Estimates, from a fitted model

# ML-estimated band gap [electronvolts]; ML-estimated fusion temperature [kelvin]; ML-estimated Youngs modulus [GPa]; ML-estimated Debye temperature [kelvin]
TlHgCl3: 3.43, 517, 21, 122
ZnSiSb2: 1.18, 944, 80, 280
AgGePSe: 1.38, 942, 59, 224
PbPS: 0.90, 1053, 56, 199
Al2Ag2Bi2S3F8: 2.53, 963, 68, 270
Cs3KV4H4S4O26: 2.81, 728, 36, 277
K2CdGe3Se8 (space group P212121): 2.26, 842, 27, 171
Cs3Sb0.95As0.05Se3: 2.29, 899, 17, 116
CuGaSe1.58O0.42: 1.68, 1248, 78, 263
Na4SeI2O4: 4.04, 839, 31, 219
copper silver indium telluride Cu0.9216Ag0.0384InTe2: 0.97, 1043, 51, 192
K4NaTlTe4: 1.33, 853, 17, 136
VCuSeO (space group #129): 0.70, 1487, 100, 287
K0.98Cs0.02Ag2SbS4: 2.20, 902, 30, 186
ScZnAsS: 1.30, 1624, 90, 303
Ge0.39Pb0.61S: 1.29, 976, 47, 191
HPrBr4: 4.86, 642, 25, 157
BaSiEuO4: 2.80, 1861, 110, 353
Ga0.95Si0.05O2: 4.54, 1623, 170, 523
tin calcium sulfide Sn0.32Ca0.68S: 2.31, 1517, 80, 325
BaSi0.1Ge0.9S3: 2.98, 1256, 42, 231
AgZr2GaS2Se4: 1.45, 1308, 58, 223
gallium copper sulfide Ga1.8Cu0.2S2.65: 2.56, 1350, 67, 305
aluminum indium phosphide Al0.46In0.54P: 2.30, 1528, 100, 374